Machine-learning estimates, not calculations

Sb(0001)/WSi2(001)
functional: ML-predicted r²SCAN+rVV10
remark: this method has passed no lab check, and failed one on pairs that react
work of separation W_sep: 1.1 J/m2

monoclinic NbSb2(001) grown on hexagonal Ti5Si3(10-10)
functional: ML-predicted r²SCAN+rVV10
work of separation W_sep: 3.3 J/m2

hexagonal Cd(10-10) grown on hexagonal HfB2(10-11)
functional: ML-predicted r²SCAN+rVV10
work of separation W_sep: 1.9 J/m2

cubic AlSb(111)B grown on orthorhombic TlAgTe(001)
functional: ML-predicted r²SCAN+rVV10
work of separation W_sep: 0.7 J/m2